ML estimates for materials that may not exist (not simulated directly)

[ML-DFT-r2SCAN] rhodium in palladium at 600 K: ΔG_seg at grain boundaries = -0.11 eV
[ML-DFT-r2SCAN] LiZnBeF5 (C2/c): mh = 6.0 m_e
[ML-DFT-HSE06] Ra2SrHf3Sb6O24 (C2/m): estimated band gap = 4.26 eV
[ML-DFT-r2SCAN] 6H-SiC(0001̄) contacted by Pd₂Si: energy per unit interface area = 1.84 J/m2
[ML-DFT-r2SCAN] NiAlCrO₄ (#76), neutral O vacancy defect, O-rich conditions: defect formation enthalpy ΔHf = 5.54 eV
[ML-r2SCAN+rVV10] BaAu2Ga2 (I4/mmm): estimated band gap = 0.00 eV
[ML-r2SCAN+rVV10] amorphous Hf₀.₇₂Si₀.₂₂Al₀.₀₆O₁.₆₈₉N₀.₁₈₈ (remark: a learned potential made the glass): formation energy E_f = -3.30 eV per atom
[ML-r2SCAN+rVV10] cubic AlAs(110) on a brownmillerite-type Ca₂Al₂O₅(110) substrate (remark: this method failed a lab check): work of separation = 1.28 J/m2
[ML-DFT-r2SCAN] V12WSi3 (Pmmm): ħω_p = 2.54 eV
[ML-HSE06 on a learned potential's paths] Nd2W2O7(TeO3)2 (P-1), Te migration by the vacancy mechanism, charge: 2, path: the easiest: activation barrier for hopping = 1.71 eV
[ML-r2SCAN with hybrid band edges] film of amorphous Ta₀.₇Lu₀.₃O₂.₂ on single-layer MoSe₂ (remark: a learned potential made the glass; this method failed a lab check): conduction-band edge of Ta₀.₇Lu₀.₃O₂.₂ above that of MoSe₂ = 1.18 eV
[ML-DFT-HSE06] Ga₂SiO₅ (#58): ε∞ = 2.90
[ML-DFT-r2SCAN] crystalline YZrN₂ deposited on amorphous HfSiO₄ (remark: a learned potential made the glass; this method failed a lab check): effective work function = 3.62 eV
[ML-DFT-r2SCAN] Na2Cr2AsS6 (C2/m): estimated band gap = 0.17 eV
[ML-r2SCAN+rVV10] amorphous (Ta₂O₅)₀.₄₂(ZrO₂)₀.₃₃₃(TeO₂)₀.₂₁₇(Nb₂O₅)₀.₀₂₉ (remark: a learned potential made the glass): E-modulus = 89 GPa
[ML-r2SCAN+U] KCaCr₂P₈O₂₄ (#1): bulk modulus B0 = 47.5 GPa
[ML-DFT-r2SCAN] Si(111) contacted by TaB: energy per unit interface area = 1.83 J/m2
[ML-DFT-r2SCAN] technetium in copper at 550 K: ΔG_seg at grain boundaries = -0.30 eV
[ML-DFT-r2SCAN] InAlP₂(110) contacted by NbB₂: energy per unit interface area = 1.21 J/m2
[ML-DFT-r2SCAN] (110)-oriented BaPd₅Ag₇ surface (#44): r2SCAN-calculated hydrogen adsorption energy ΔE_H = -0.55 eV
[an ML model of a dielectric-dependent hybrid with spin–orbit coupling] SrZrO₃/SrZr₀.₂₅Ge₀.₇₅O₃ heterostructure on KTaO₃(001) (remark: this method failed a lab check): valence-band edge of SrZrO₃ above that of SrZr₀.₂₅Ge₀.₇₅O₃ = -0.52 eV
[ML-r2SCAN+rVV10 with HSE06 band edges] Cu(001)/Bi₂O₃(1̄01) (bismite type) stack: n-type SBH = 1.40 eV
[an ML model of a dielectric-dependent hybrid with spin–orbit coupling] β-In₀.₂₅Ga₁.₇₅O₃/β-AlGaO₃ heterostructure on β-Al₀.₂₅Ga₁.₇₅O₃(2̄01) (remark: this method failed a lab check): conduction-band edge of β-AlGaO₃ above that of β-In₀.₂₅Ga₁.₇₅O₃ = 0.92 eV
[ML-DFT-r2SCAN] CrIr (#123): ħω_p = 5.93 eV